# Values estimated by a neural network for materials that may not exist (not calculations)

Pt(001)/rhombohedral perovskite-type LaAlO3(10−14)
functional: ML-r2SCAN+rVV10 with HSE06 band edges
electron Schottky barrier: 2.37 eV

β-Al0.75In0.25GaO3–β-AlGaO3 heterointerface, coherently strained to (−201)-oriented β-Al0.75In0.5Ga0.75O3
functional: an ML model of a dielectric-dependent hybrid + SOC
remark: this method failed a lab check
E_c(β-AlGaO3) - E_c(β-Al0.75In0.25GaO3): 0.23 eV